Estimates from a network trained on simulations for known or invented materials (not simulated directly):

formula, space group, case, functional, remark, result
Ta2MnNi6Ga3 intermetallic, No. 139, (1 1 2) slab, ML-r²SCAN+rVV10, -, surface energy σ 2.20 J m⁻²
In2BiSI4Br, No. 6, (1 0 0) slab, ML-r²SCAN+rVV10, -, IP 6.13 eV
HfSi on AlGaN2(10-10), -, -, ML-r²SCAN with HSE06 band edges, this method failed a lab check, n-SBH 1.53 eV
calcium cadmium telluride (CaCdTe2), No. 8, Te-on-Cd antisite defect (TeCd), ML-HSE06, further charges may be stable, (+/0) donor level above the valence band 0.64 eV
amorphous In40Si31Ge29 oxide, -, -, ML-r²SCAN+rVV10, a learned potential made the glass, mass density 4.63 g/cc
Ta2O5-Bi2O3-B2O3-La2O3 glass (molar ratio 40:23:22:15), -, -, ML-r²SCAN with HSE06's shift, a learned potential made the glass; this method failed a lab check, predicted Tauc band gap 4.34 eV
monolayer h-BN on NiTe2, -, -, ML-r²SCAN+rVV10 with HSE06 band edges, this method failed a lab check, n-SBH 3.41 eV
Bi (elemental bismuth), No. 166, dilute limit of Al doping, ML-r²SCAN+rVV10, -, E_sol relative to the pure solute element 0.83 eV